Machine-learning estimates, not calculations

Compound; Method; Remark; W_sep [J m⁻²]
Cmcm ScGe2(001) on P-3m1 Sm2O2S(01-11); estimated r²SCAN+rVV10; this method failed a lab check: work of separation; 1.18
vanadium(110) on a diamond-structured carbon(001) substrate; estimated r²SCAN+rVV10; this method failed its lab check; 5.22
tetragonal Pd4Se(100)/trigonal Ba5Nb4O15(0001) stack; estimated r²SCAN+rVV10; this method failed a lab check: work of separation; 1.18
rhombohedral PtCoO2(0001)/tetragonal tribarium silicate (112) stack; estimated r²SCAN+rVV10; this method failed a lab check: work of separation; 1.16